# Neural-network predictions for known or invented materials (not calculations)

According to ML-r²SCAN+rVV10, the Cs$_{4}$Ti$_{2}$Te$_{3}$H$_{4}$S$_{8}$(10$\bar{1}$) surface [P$\bar{1}$] has a surface energy of 0.21 J m⁻².